Surrogate-model predictions

{"compound": "SiGe, ordered as zinc blende (the real alloy is random)", "system": "Ag_Si substitutional defect with the B-on-Si substitution as its nearest neighbour", "method": "surrogate HSE06", "reaction energy gain for Ag_Si(+1) + B_Si(-1) → Ag_Si–B_Si(0) [eV]": 0.42}
{"compound": "wurtzite GaN", "system": "single Y atom replacing Ga with an interstitial N atom as its nearest neighbour", "method": "estimated HSE06", "association energy for Y_Ga(0) + N_i(-1) → Y_Ga–N_i(-1) [eV]": 0.52}
{"compound": "ZnTe", "space_group": "F-43m", "system": "interstitial W [+6], zinc-blende", "method": "ML-r2SCAN", "migration barrier [eV]": 2.01}
{"compound": "4H-SiC", "space_group": "P63mc", "system": "F on C's site next to Sb on C's site", "method": "surrogate HSE06", "remark": "shallow levels aren't counted", "ε(+2/+1) measured down from the conduction band edge [eV]": 0.87}